Pb2BaSO6 (space group C2/c), Ba and Pb on each other's sites, charge: 0 by ML-r2SCAN meta-GGA -> site-exchange energy for two neighboring atoms 0.29 eV
SiH₄LiN₃ (space group No. 14) by ML-r2SCAN+rVV10 -> estimated energy band gap 4.66 eV
Ta(110) in contact with SnO₂(100) (rutile type) by ML-r2SCAN+rVV10 with HSE06 band edges -> electron barrier height -0.48 eV
amorphous Hf88Al12 oxynitride with 65% N by ML-r2SCAN+rVV10 (remark: a learned potential made the glass) -> mass density ρm 9.62 g cm⁻³
ScBiS₃ (space group No. 62) by ML-GW (G0W0 from r2SCAN) -> estimated energy band gap 2.48 eV
EuGd(PO₄)₂ (space group No. 119), T/K = 300 by ML-r2SCAN meta-GGA -> kL (no isotope scattering) 7.0 W/m-K
BaGe₀.₅Ti₀.₅O₃/LaSc₀.₅Al₀.₅O₃ on a (001) LaYO₃ substrate by an ML model of a dielectric-dependent hybrid + SOC (remark: this method failed a lab check) -> CBM of LaAl₀.₅Sc₀.₅O₃ relative to BaTi₀.₅Ge₀.₅O₃ 2.19 eV
amorphous Hf₀.₇Er₀.₃O₁.₈₅/ML MoS₂ interface by ML-r2SCAN with hybrid band edges (remark: a learned potential made the glass; this method failed a lab check; 4f levels left out) -> electron injection barrier 2.78 eV